Estimates for ideal, clean interfaces

Task: estimate the estimated r2SCAN+rVV10 result for Fm-3m LiCl(100) on Fm-3m Rb2TeCl6(111).
Answer: separation work 0.22 J/m²

Q: What does estimated r2SCAN+rVV10 give for P6/mmm FeSn(10-10) on P21/c La2Si2O7(001) (remark: this method failed a lab check: work of separation)?
A: The separation work is 1.06 J/m².

Task: estimate the estimated r2SCAN+rVV10 result for rhombohedral Ba<sub>3</sub>Nb<sub>2</sub>O<sub>8</sub> (0001)/cuprite cuprous oxide (111).
Answer: separation work 0.6 J/m²

Q: What does estimated r2SCAN+rVV10 give for cubic YPd<sub>3</sub> (111)/monoclinic nickel tungstate (120) (remark: this method failed a lab check: work of separation)?
A: The separation work is 1.63 J/m².

Q: What does estimated r2SCAN+rVV10 give for cubic Ba<sub>3</sub>SnO (110)/hexagonal iron monostannide (10-10)?
A: The separation work is 1.05 J/m².

Task: estimate the estimated r2SCAN+rVV10 result for In(101) on HfO2(210) (polar orthorhombic hafnia structure) (remark: this method failed a lab check: a work of adhesion's change between two substrates).
Answer: ideal work of separation (W<sub>sep</sub>) 0.78 J/m²

Task: estimate the estimated r2SCAN+rVV10 result for orthorhombic ruthenium diboride (110)/orthorhombic antimony selenide (101) (remark: this method failed a lab check: work of separation).
Answer: separation work 1.46 J/m²

Q: What does estimated r2SCAN+rVV10 give for P21/m HfS3(001) on R-3m LaSb5O12(10-14)?
A: The separation work is 0.2 J/m².